Machine-learning estimates, not calculations

Ge, diffusion of germanium-site bromine via germanium vacancies, +1 charge state by ML-r2SCAN meta-GGA => migration barrier 1.43 eV
m-HfO2, beryllium at an interstitial site paired with nitrogen at an interstitial site by ML-predicted HSE06 hybrid DFT => binding energy for (Be_i–N_i)^{3+} formed from Be_i^{2+} + N_i^{1+} (isolated defects minus complex) -0.05 eV
monoclinic ordered Hf0.5Zr0.5O2 (space group Pc), substitutional aluminum on the hafnium site paired with nitrogen at an interstitial site, an ordered alloy by estimated HSE06 hybrid DFT => binding energy for Fermi level in the middle of the gap (isolated defects minus complex) 0.56 eV
GaN, substitutional fluorine on the nitrogen site paired with substitutional zirconium on the gallium site by estimated HSE06 hybrid DFT (remark: shallow levels aren't counted) => (3+/1+) CTL above the VBM 1.89 eV
bixbyite Sc2O3 (space group Ia-3), Be_i diffusion, +2 charge state by ML-r2SCAN meta-GGA => migration barrier 1.87 eV
CuAu-I ordered In0.5Ga0.5As, substitutional aluminum on the gallium site paired with substitutional yttrium on the indium site, an ordered alloy by ML-HSE06 hybrid DFT => binding energy for Fermi level in the middle of the gap (isolated defects minus complex) -0.06 eV
CaF2 (space group Fm-3m), S migration by the interstitial mechanism, fluorite-type, charge +2 by ML-estimated r2SCAN meta-GGA => migration barrier 1.24 eV
anatase TiO2 (space group I4_1/amd), substitutional hafnium on the titanium site paired with an oxygen self-interstitial by ML-predicted HSE06 hybrid DFT (remark: shallow levels aren't counted) => (1+/0) CTL above the VBM 1.2 eV
4H-SiC (space group P6_3mc), substitutional nitrogen on the silicon site paired with substitutional sulfur on the carbon site by ML-estimated HSE06 hybrid DFT => binding energy for neutral defects (isolated defects minus complex) 3.06 eV
baddeleyite (ZrO2), missing oxygen atom paired with copper at an interstitial site by ML-predicted HSE06 hybrid DFT => binding energy for (v_O–Cu_i)^{1-} formed from v_O^{0} + Cu_i^{1-} (isolated defects minus complex) 1.34 eV
argutite (GeO2), substitutional sodium on the germanium site paired with substitutional sulfur on the oxygen site by ML-HSE06 hybrid DFT => binding energy for (Na_Ge–S_O)^{5+} formed from Na_Ge^{1+} + S_O^{4+} (isolated defects minus complex) 5.65 eV
α-Al2O3 (space group R-3c), substitutional beryllium on the aluminum site paired with substitutional fluorine on the oxygen site by estimated HSE06 hybrid DFT => binding energy for (Be_Al–F_O)^{2-} formed from Be_Al^{1-} + F_O^{1-} (isolated defects minus complex) 0.14 eV
MgO, substitutional indium on the magnesium site paired with substitutional lithium on the magnesium site by surrogate HSE06 hybrid DFT => binding energy for (In_Mg–Li_Mg)^{1+} formed from In_Mg^{1+} + Li_Mg^{0} (isolated defects minus complex) 0.1 eV
Si2N2O (space group Cmc21), Mo migration by the interstitial mechanism, orthorhombic, charge 0 by ML-r2SCAN meta-GGA => migration barrier 0.65 eV
rutile SnO2 (space group P42/mnm), N on O's site next to interstitial Li by ML-predicted HSE06 hybrid DFT (remark: shallow levels aren't counted) => (5+/1+) CTL below the CBM 2.34 eV
ceria (CeO2) (space group Fm-3m), interstitial Cu next to interstitial vanadium (V, which isn't a vacancy) by ML-predicted HSE06 hybrid DFT (remark: shallow levels aren't counted) => (1+/0) CTL below the CBM 0.43 eV